# Output of a DFT surrogate (not calculations)

When amorphous Si38Al32Ca30 oxide is calculated with ML-r2SCAN+rVV10 (remark: a learned potential made the glass), the formation energy E_f is -3.20 eV atom⁻¹. We ran ML-r2SCAN+rVV10 with HSE06 band edges on tetragonal MgF2(100) covered by orthorhombic YScO3(001) and found that its VBO (YScO3 − MgF2) is 3.27 eV. When NaAlBrCl3 (space group P1) is calculated with ML-r2SCAN+rVV10, the hole effective mass is 5.6 mₑ. When Rb2NaFeF6 (01-12) (space group R-3m, No. 166) is calculated with ML-r2SCAN+U, the VBM depth below vacuum is 6.05 eV. We ran ML-r2SCAN on a learned potential's paths on Rb migration by the interstitial mechanism in RbEuBi (space group P4/nmm) (charge: 3, path: the easiest) and found that its migration barrier Em is 0.39 eV. We ran ML-HSE on Mn on Sc's site in YSc3Se6 (space group P21/m) (remark: further charges may be stable) and found that its charge-state transition level (+1/0) referenced to the VBM is 0.01 eV. When non-crystalline Si0.68Ti0.2Al0.12O1.94 is calculated with ML-r²SCAN (remark: a learned potential made the glass), the static dielectric constant is 5.53. When Pu2O2Te (103) (space group I4/mmm, No. 139) is calculated with ML-r²SCAN, the surface energy per unit area is 0.71 J m-2. We ran ML-r²SCAN on SrLuFeGeO6 (space group Pc) and found that its electronic contribution to the dielectric constant from r2SCAN is 4.84. When cubic LiZnP(110) with a monoclinic TaTe2(20-1) overlayer, lattice match 2 is calculated with ML-r2SCAN+rVV10 (remark: this method failed a lab check), the work of separation is 0.39 J m-2. When a Be_P center in K2Na2BeP2 (space group R-3m, No. 166) is calculated with ML-HSE (remark: further charges may be stable), the charge-state transition level (0/-1) referenced to the VBM is 1.53 eV. When Sn5P12S5 (space group P21, No. 4) is calculated with ML-HSE, the predicted band gap Eg is 0.98 eV. When the ErPt3–Ga2AsSb(110) interface is calculated with ML-r2SCAN with HSE06 band edges (remark: this method failed a lab check; 4f levels left out), the n-type SBH is 0.20 eV. When Ga2S3 (space group C2/m, No. 12) is calculated with ML-r²SCAN, the CBM effective mass is 0.41 mₑ. We ran ML-r²SCAN on ZnSrMgF6 (space group P-31c, No. 163) and found that its B0 is 75 GPa. When TiV3Sb2 (10-10) (space group P-3m1, No. 164) is calculated with ML-r²SCAN, the hydrogen adsorption energy calculated with the r²SCAN functional is -1.10 eV. When the HgCdS (Hg content 43.75%)–CdMgSe (Cd content 43.75%) heterointerface grown on Zn0.25Cd0.75Se(001) is calculated with ML-HSE06 + spin-orbit coupling (remark: this method failed a lab check), the CBO (Cd0.4375Mg0.5625Se − Hg0.4375Cd0.5625S) is 1.07 eV. We ran ML-r2SCAN+rVV10 on CaLaYTe4 (space group Pnma, No. 62) and found that its shear modulus μ is 22.1 GPa. We ran ML-r2SCAN+rVV10 on non-crystalline Te0.63Pb0.37O1.63 (remark: a learned potential made the glass) and found that its formation energy E_f is -1.17 eV atom⁻¹. We ran ML-r²SCAN on NiCuOAl (110) (space group F-43m, No. 216) and found that its hydrogen adsorption energy calculated with the r²SCAN functional is -0.47 eV. We ran ML-HSE06 + spin-orbit coupling on the AlAs–InAlP (In content 12.5%) heterointerface grown on GaAs(001) (remark: this method failed a lab check) and found that its CBO (In0.125Al0.875P − AlAs) is -0.32 eV. We ran ML-r2SCAN+rVV10 on Ba(110) bonded to Zr-terminated SrZrO3(010) (remark: this method failed a lab check) and found that its work of separation is 1.41 J m-2. We ran ML-r2SCAN with hybrid band edges on the amorphous Ga0.6Ti0.4O1.7–MoS2 monolayer interface (remark: a learned potential made the glass; this method failed a lab check) and found that its CBO (Ga0.6Ti0.4O1.7 − MoS2) is 1.02 eV. We ran ML-r²SCAN on the Na–InP(001) interface and found that its interface energy is -0.56 J m-2. We ran ML-r2SCAN+rVV10 with HSE06 band edges on monoclinic La2Si2O7(011) covered by hexagonal CdSe(10-10), lattice match 2 and found that its VBO (CdSe − La2Si2O7) is 1.49 eV. We ran ML-r2SCAN with HSE06 band edges on the Ta3B4–CdS(10-10) interface (remark: this method failed a lab check) and found that its n-type SBH is 0.15 eV. When ZrSe7O16 (010) (space group Immm, No. 71) is calculated with ML-r²SCAN, the VBM depth below vacuum is 7.29 eV. When non-crystalline Si0.63Al0.29Sc0.08O1.815 is calculated with an ML model of a learned potential, the density (d) is 2.42 g/cc. When the ScIn3–GaSb(110) interface is calculated with ML-r2SCAN with HSE06 band edges (remark: this method failed a lab check), the n-type SBH is 0.24 eV. We ran ML-r2SCAN+rVV10 on rhombohedral Bi2Te3(0001) with a hexagonal Tm(10-11) overlayer (remark: this method failed a lab check) and found that its work of separation is 2.19 J m-2. We ran ML-r2SCAN+rVV10 on a-Hf0.82Mo0.18 (2.432 g/cc) (remark: a learned potential made the glass) and found that its formation energy E_f is 0.24 eV atom⁻¹. We ran ML-r²SCAN on amorphous SiO2/HfO2 with an oxide layer of 75% Y and 25% Lu (remark: a learned potential made the glass; this method failed a lab check; the HfO2 is largely crystalline) and found that its threshold voltage shift is -0.348 V.